Machine-learning estimates, not calculations

ML-estimated HSE06 gives the Br–P complex (Br_O–P_Si) in alpha-quartz O2Si (P3_221, No. 154) a pair binding energy (isolated defects minus complex) for Fermi energy at mid-gap of -0.7 eV.
ML-predicted r²SCAN predicts that interstitial Ar diffusion in cuprite Cu2O (Pn-3m, No. 224) (net charge 0) has a migration barrier of 0.33 eV.
ML-HSE06 predicts that the Sn–Na complex (Sn_Si–Na_i) in beta-N4Si3 has a pair binding energy (isolated defects minus complex) for neutral pair from neutral constituents of 1.06 eV.
estimated HSE06 gives the Ga–Hf complex (Ga_Zn–Hf_Ga) in GaInO4Zn (P2/m, No. 10) (atomically ordered alloy) a pair binding energy (isolated defects minus complex) for Fermi energy at the conduction band edge of -0.28 eV.
ML-HSE06 predicts that the Mn–vacancy complex (Mn_Ti–V_Ti) in anatase (O2Ti) has a pair binding energy (isolated defects minus complex) for Mn_Ti^{1+} + V_Ti^{0} ⇌ (Mn_Ti-V_Ti)^{1+} of 0.5 eV.
ML-HSE06 gives interstitial Ge diffusion in corundum Al2O3 (R-3c, No. 167) (doubly positive) a migration barrier of 2.49 eV.
ML-predicted HSE06 predicts that Re on Ga's site next to Zn on Ga's site in beta-Ga2O3 (C2/m) has a pair binding energy (isolated defects minus complex) for neutral pair from neutral constituents of 3.14 eV.
ML-r²SCAN gives interstitial Fe diffusion in zircon-type O4SiZr (I4_1/amd, No. 141) (singly positive) a migration barrier of 0.44 eV.
ML-HSE06 predicts that the Ba–Sn complex (Ba_Cd–Sn_Cd) in zinc-blende CdTe has a pair binding energy (isolated defects minus complex) for neutral pair from neutral constituents of 0.15 eV.
ML-predicted HSE06 predicts that the Sb–vacancy complex (Sb_Zn–V_Zn) in cubic TeZn has a pair binding energy (isolated defects minus complex) for Sb_Zn^{0} + V_Zn^{2-} ⇌ (Sb_Zn-V_Zn)^{2-} of 0.22 eV.
estimated r²SCAN predicts that interstitial Br diffusion in zinc-blende SZn (F-43m, No. 216) (singly positive) has a migration barrier of 0.65 eV.
ML-predicted HSE06 predicts that the S–Zn complex (S_O–Zn_Hf) in hafnon (HfO4Si) has a pair binding energy (isolated defects minus complex) for S_O^{0} + Zn_Hf^{2-} ⇌ (S_O-Zn_Hf)^{2-} of 0.99 eV.
surrogate HSE06 predicts that the Ag–Sb complex (Ag_C–Sb_C) in diamond (C) has a pair binding energy (isolated defects minus complex) for Ag_C^{2-} + Sb_C^{1+} ⇌ (Ag_C-Sb_C)^{1-} of 3.4 eV.
ML-estimated HSE06 predicts that the W–Fe complex (W_Hf–Fe_i) in monoclinic HfO2 has a pair binding energy (isolated defects minus complex) for W_Hf^{1-} + Fe_i^{0} ⇌ (W_Hf-Fe_i)^{1-} of 0.67 eV.
ML-HSE06 gives Ta migration by the vacancy mechanism in ZnSe (F-43m) (zinc-blende, on Zn's site, paired with a vacancy of Zn, charge 0) a migration barrier of 1.74 eV.
ML-HSE06 predicts that the vacancy–Li complex (V_Si–Li_i) in 4H-CSi (P6_3mc, No. 186) (remark: shallow levels aren't counted) has an E(2−/1−) - E_VBM of 2.04 eV.